Rough figures, taken from calculations and perturbed at random.

In this work, the energy to transfer the dopant from the Si0.75Ge0.25 interior to the interface for Tl substituting for Ge or Si at the Si/Si0.75Ge0.25(001) interface (impurity sheet density 1.66×10¹⁴ cm⁻²) (remark: the alloy is an ordered stand-in) at the approximate r2SCAN level is about 0.03 eV.
With exchange and correlation described by approximate r2SCAN, the energy to transfer the dopant from the Al0.25Ga0.75N interior to the interface for Sc incorporated on Al or Ga sites at the Al0.25Ga0.75N/GaN(0001) heterojunction interface (impurity sheet density 0.95×10¹⁴ cm⁻²) is about 0.08 eV.
According to approximate r2SCAN, the migration barrier in the (0 0 1) plane for S(i) migration in rhombohedral yttrium oxyfluoride (q=-2) (remark: In r2SCAN a form with the displaced host atom further from the guest, or the host further rearranged, lies up to 0.2 eV below the lowest compact form) equals about 0.67 eV.
If approximate r2SCAN is used for N(O)-Ca(Zr) in monoclinic zirconia, the resulting lowest energy found at a separation of 4.05 Å relative to the nearest-neighbor pair (charge state -3) is -0.6 eV.
Turning to Ta3B4 on SiGe(110) (remark: this method failed its lab check), the approximate r2SCAN with HSE06 band edges electron injection barrier amounts to about 0.51 eV.
For the band offset CBM(film) − CBM(substrate) of the TiS2 (0001)/ZnV2O6 (10-1) heterointerface, approximate r2SCAN+rVV10 with HSE06 band edges yields about -1.10 eV.
Within the approximate r2SCAN approximation, the metastable (−/2−) defect level above the top of the valence band for B on Si's site next to Mg on Si's site in beta-Si3N4 (P63/m) takes the value about 0.82 eV.
The band offset VBM(film) − VBM(substrate) for the BeO (0001)A/rhombohedral MoS2 (0001) heterointerface, according to approximate r2SCAN+rVV10 with HSE06 band edges, is -2.02 eV.
For Zn(In)-Sn(In) in c-indium oxide, the approximate PBE0 (+/0) defect level above the top of the valence band is about 0.88 eV.
Using approximate r2SCAN, we find that the (3+/2+) defect level above the top of the valence band for Vac(O)-Zr(Y) in cubic yttrium oxide (Ia-3, no. 206) is about 2.3 eV.
If you need the binding energy of the complex (neutral pair from neutral constituents, energy cost of separating the pair) for Sn(Si)-N(O) in alpha-quartz silica, approximate HSE06 gives about 0.5 eV.
Turning to molybdenum containing dissolved carbon at 500 kelvin, the approximate r2SCAN segregation energy at the most favourable site amounts to -2.81 eV.
The approximate r2SCAN result for the (2+/0) defect level above the top of the valence band of H(i)-P(Ge) in zincblende Si0.5Ge0.5 (F-43m, no. 216, ordered mixed crystal) (remark: at or just beyond a band edge in HSE06) is -0.07 eV.
We report the approximate r2SCAN+rVV10 with HSE06 band edges band offset VBM(bottom layer) − VBM(top layer) for a vertical SrFI/MoSi2N4 heterostructure of monolayers (remark: this method failed a lab check: barrier for holes) as 1.3 eV.
Entry for molybdenum containing dissolved osmium at 400 kelvin: approximate r2SCAN segregation energy at the most favourable site = about -1.16 eV.
When the Si0.5Ge0.5/Si(110) heterostructure with an interfacial Ge or Si atom replaced by Pb (impurity sheet density 1.19×10¹⁴ cm⁻²) (remark: the alloy is an ordered stand-in) is treated with approximate r2SCAN, the energy to transfer the dopant from the Si0.5Ge0.5 interior to the interface is -0.02 eV.
For the crystalline Pd3Zr/HfSiO4 interface, with 4.5 interfacial O atoms per nm² (remark: a learned potential made the glass), approximate r2SCAN gives the work of separation with slabs frozen at the interface geometry as about 3.00 J/m^2.
Density functional theory with approximate HSE06 puts the binding energy of the complex (Nb(Zr)⁰ + Si(Zr)⁰ ⇌ (Nb(Zr)–Si(Zr))⁰, energy cost of separating the pair) for Nb on Zr's site next to Si on Zr's site in monoclinic ZrO2 (P21/c) at about -0.20 eV.
